Source of all values: a machine-learned model estimating the named method's output, not calculations or measurements. Some random noise has been added.

System: a complex of a zirconium vacancy defect and manganese on the silicon site in zircon-type ZrSiO₄; functional: ML-predicted HSE06; binding energy of the complex (neutral pair from neutral constituents, energy released on pairing): 3.4 eV.
In ML-predicted HSE06, the binding energy (positive if they attract) (between neutral defects) associated with vanadium on Ga's site next to interstitial Mn in wurtzite GaN (P63mc) is about 1.3 eV.
The pair binding energy for neutral pair from neutral constituents (positive = bound) that ML-predicted HSE06 assigns to a substitutional tellurium atom neighboring a substitutional vanadium atom in diamond (carbon) is 3.54 eV.
The ML-predicted HSE06 pair binding energy (> 0 is attractive) for neutral pair from neutral constituents for As incorporated on the Ti sublattice next to Ag incorporated on the Ti sublattice (As_Ti–Ag_Ti) in anatase titania (I41/amd, tetragonal) is 3.2 eV.
ML-predicted HSE06 E$_{bind}$ (neutral pair from neutral constituents, energy cost of separating the pair) for interstitial Cu next to interstitial Ta in bixbyite In2O3 (Ia-3): 0.2 eV.
The binding energy of the complex (positive means attraction) for neutral pair from neutral constituents obtained with ML-predicted HSE06 for Nb on Zn's site next to interstitial Pd in zinc-blende ZnSe (F-43m) is 1.7 eV.
The predicted binding energy (positive if they attract) (between neutral defects) for Pdᵢ–Fᵢ in zinc blende ZnS (F4̄3m), using ML-predicted HSE06, is 2.51 eV.
In the case of the first-neighbour pair formed by one Hf atom adsorbed on the sheet and a single Bi atom replacing Mo in ML MoSe2, the pair binding energy (neutral charge states, negative if unbound) from ML-predicted HSE06 is 4.84 eV.
Density functional theory with ML-predicted HSE06 puts the binding energy (positive if they attract) (between neutral defects) for a vacancy of O next to P on Ge's site in alpha-quartz GeO2 (P3121) at 0.1 eV.
